These calculated values have been blurred a little, so none is exact.

Note that the approximate HSE06 energy of partitioning from InP into In₀.₅Ga₀.₅As for Al incorporated on Ga or In sites at the In₀.₅Ga₀.₅As/InP(001) heterojunction interface (sheet concentration of 1.43×10¹⁴ atoms/cm²) is about 0.2 eV.
Approximate r2SCAN puts the energy of partitioning from GaAs into In₀.₅Ga₀.₅P for Fe incorporated on Ga or In sites at the In₀.₅Ga₀.₅P/GaAs(001) heterojunction interface (sheet concentration of 1.56×10¹⁴ atoms/cm²) at -0.23 eV.
With approximate HSE06, the energy of partitioning from GaAs into AlAs for Zn incorporated on Al or Ga sites at the AlAs/GaAs(001) heterojunction interface (sheet concentration of 1.56×10¹⁴ atoms/cm²) is about 0.2 eV.
Based on approximate r2SCAN, the E(solute in Ge) − E(solute in Si₀.₂₅Ge₀.₇₅) for Bi in place of Ge or Si at the interface of Ge on Si0.25Ge0.75(001) (1.59×10¹⁴ per cm²) (remark: the alloy is an ordered stand-in) is estimated at about 0.15 eV.
